# Values estimated by a neural network for real and hypothetical materials (not calculations)

With ML-r2SCAN+rVV10, we obtain for the Fe(110)–monolayer SnS interface an ideal work of separation (unrelaxed) of 3.09 J/m2.

With ML-r2SCAN+rVV10, we obtain for the VTe<sub>2</sub>–monolayer ZrS<sub>3</sub> interface an ideal work of separation (unrelaxed) of 0.30 J/m2.

With ML-r2SCAN+rVV10, we obtain for monolayer BiOBr on Ti2CCl2 an ideal work of separation (unrelaxed) of 0.23 J/m2.

With ML-r2SCAN+rVV10, we obtain for monolayer antimonene on Zr(0001) an ideal work of separation (unrelaxed) of 2.39 J/m2.

With ML-r2SCAN+rVV10, we obtain for the TaN(100)–monolayer PbI<sub>2</sub> interface an ideal work of separation (unrelaxed) of 1.66 J/m2.

With ML-r2SCAN+rVV10, we obtain for the RuO<sub>2</sub>(110)–monolayer ZrSe<sub>2</sub> interface an ideal work of separation (unrelaxed) of 0.33 J/m2.

With ML-r2SCAN+rVV10, we obtain for the IrO<sub>2</sub>(110)–monolayer phosphorene interface an ideal work of separation (unrelaxed) of 2.65 J/m2.

Calculations on monolayer SnS2 on Ni(100) with ML-r2SCAN+rVV10 yield an ideal work of separation (unrelaxed) of 5.74 J/m2.

Calculations on monolayer WS2 on As(0001) with ML-r2SCAN+rVV10 yield an ideal work of separation (unrelaxed) of 0.27 J/m2.

Calculations on the TaN(110)–monolayer PbI<sub>2</sub> interface with ML-r2SCAN+rVV10 yield an ideal work of separation (unrelaxed) of 2.37 J/m2.

With ML-r2SCAN+rVV10, we obtain for the Bi(01-12)–monolayer antimonene interface an ideal work of separation (unrelaxed) of 0.34 J/m2.

Calculations on the TaC(100)–monolayer Bi<sub>2</sub>Se<sub>3</sub> interface with ML-r2SCAN+rVV10 yield an ideal work of separation (unrelaxed) of 0.73 J/m2.

With ML-r2SCAN+rVV10, we obtain for the AuAl<sub>2</sub>(111)–monolayer MoS<sub>2</sub> interface an ideal work of separation (unrelaxed) of 0.72 J/m2.

With ML-r2SCAN+rVV10, we obtain for the VSe<sub>2</sub>–monolayer α-In<sub>2</sub>Se<sub>3</sub> (tetrahedral In down) interface an ideal work of separation (unrelaxed) of 0.24 J/m2.

Calculations on the ZrC(100)–monolayer ZrS<sub>2</sub> interface with ML-r2SCAN+rVV10 yield an ideal work of separation (unrelaxed) of 0.90 J/m2.

With ML-r2SCAN+rVV10, we obtain for the Sn(101)–monolayer MoTe<sub>2</sub> interface an ideal work of separation (unrelaxed) of 0.40 J/m2.

With ML-r2SCAN+rVV10, we obtain for the Pt(111)–monolayer WSi<sub>2</sub>N<sub>4</sub> interface an ideal work of separation (unrelaxed) of 0.56 J/m2.

Calculations on the Re(10-10)–monolayer BiOCl interface with ML-r2SCAN+rVV10 yield an ideal work of separation (unrelaxed) of 0.64 J/m2.

Calculations on the Ti(0001)–monolayer PtS<sub>2</sub> interface with ML-r2SCAN+rVV10 yield an ideal work of separation (unrelaxed) of 5.71 J/m2.

With ML-r2SCAN+rVV10, we obtain for the Ga(010)–monolayer MoSi<sub>2</sub>N<sub>4</sub> interface an ideal work of separation (unrelaxed) of 0.25 J/m2.

Calculations on the MoSi<sub>2</sub>(110)–monolayer GaTe interface with ML-r2SCAN+rVV10 yield an ideal work of separation (unrelaxed) of 0.81 J/m2.

Calculations on the In(101)–monolayer WS<sub>2</sub> interface with ML-r2SCAN+rVV10 yield an ideal work of separation (unrelaxed) of 0.40 J/m2.

Calculations on the Ti<sub>3</sub>C<sub>2</sub>Cl<sub>2</sub>–monolayer PdSe<sub>2</sub> interface with ML-r2SCAN+rVV10 yield an ideal work of separation (unrelaxed) of 0.21 J/m2.

Calculations on monolayer WSi2N4 on Co(10-10) with ML-r2SCAN+rVV10 yield an ideal work of separation (unrelaxed) of 0.54 J/m2.